Properties predicted by machine learning for materials that may not exist (not calculations).

ML-r²SCAN+U run on sodium calcium titanium fluoride (NaCa2TiF11) [Pc] finished: universal anisotropy index (5G_V/GR + KV/KR − 6) = 1.86
ML-r2SCAN run on Sc2Ru3In intermetallic [Cmmm] finished: universal anisotropy index (5G_V/GR + KV/KR − 6) = 0.125
ML-r2SCAN run on LaHfNi4Ga2 [P-6m2] finished: universal anisotropy index (5G_V/GR + KV/KR − 6) = 0.41
ML-r2SCAN run on indium sulfide (In3S4) [I-43d] finished: universal anisotropy index (5G_V/GR + KV/KR − 6) = 0.64
ML-r2SCAN run on La2Rh4Ge3As [P-4m2] finished: universal anisotropy index (5G_V/GR + KV/KR − 6) = 0.159
ML-r2SCAN run on Ca3Zr6Ti3Ga4Ge2 [Cmmm] finished: universal anisotropy index (5G_V/GR + KV/KR − 6) = 0.54
ML-r2SCAN run on Y8Zn8SiGe3C4 [P3m1] finished: universal anisotropy index (5G_V/GR + KV/KR − 6) = 0.149
ML-r²SCAN+rVV10 run on BaNaAg2SbP4 [P63/mmc] finished: universal anisotropy index (5G_V/GR + KV/KR − 6) = 1.58
ML-r2SCAN run on Zr3Ta2Ni [P4/mmm] finished: universal anisotropy index (5G_V/GR + KV/KR − 6) = 0.65
ML-r2SCAN run on CeRuVC [P4/nmm] finished: universal anisotropy index (5G_V/GR + KV/KR − 6) = 2.26
ML-r2SCAN run on cobalt nickel palladium sulfide (Co3Ni4Pd2S14) [Cm] finished: universal anisotropy index (5G_V/GR + KV/KR − 6) = 0.204
ML-r2SCAN run on barium calcium vanadium oxide (Ba2CaV2O8) [Immm] finished: universal anisotropy index (5G_V/GR + KV/KR − 6) = 1.08
ML-r2SCAN run on Ca2IrPd3In4 intermetallic [P-3m1] finished: universal anisotropy index (5G_V/GR + KV/KR − 6) = 1.16
ML-r2SCAN run on Ca2FeB2 [R3m] finished: universal anisotropy index (5G_V/GR + KV/KR − 6) = 7.8
ML-r2SCAN run on ScGeFe2 [Pm] finished: universal anisotropy index (5G_V/GR + KV/KR − 6) = 1.28
ML-r2SCAN run on HfGa3Al2 intermetallic [C222] finished: universal anisotropy index (5G_V/GR + KV/KR − 6) = 0.265
ML-r2SCAN run on ordered Sr0.5Ca0.5Au2 [P6/mmm] finished: universal anisotropy index (5G_V/GR + KV/KR − 6) = 1.64
ML-r2SCAN run on lanthanum platinum lithium nitride (La2PtLiN) [P4/mmm] finished: universal anisotropy index (5G_V/GR + KV/KR − 6) = 0.55
ML-r2SCAN run on TiMo2GeC2 [P63/mmc] finished: universal anisotropy index (5G_V/GR + KV/KR − 6) = 0.42
ML-r2SCAN run on ZnMnPd6 intermetallic [P4/mmm] finished: universal anisotropy index (5G_V/GR + KV/KR − 6) = 1.77
ML-r²SCAN+U run on FeMn5(AsO4)6 [P1] finished: universal anisotropy index (5G_V/GR + KV/KR − 6) = 0.64
ML-r2SCAN run on YGaAl intermetallic [Cmmm] finished: universal anisotropy index (5G_V/GR + KV/KR − 6) = 0.29
ML-r2SCAN run on lithium molybdenum sulfide (Li3MoS4) [I-42m] finished: universal anisotropy index (5G_V/GR + KV/KR − 6) = 0.72
ML-r2SCAN run on magnesium indium gallium germanide (MgInGaGe2) [P-3] finished: universal anisotropy index (5G_V/GR + KV/KR − 6) = 0.99